{"formula": "tetragonal SrLi2S2", "sg": "I-4", "case": "(100) facet, from the bulk band edges", "xc": "ML-HSE06", "ionization energy [eV]": 5.69}
{"formula": "monoclinic Tl2Al(SeO4)2·6H2O", "sg": "P21/c", "case": "(010) facet, from the bulk band edges", "xc": "ML-HSE06", "ionization energy [eV]": 7.39}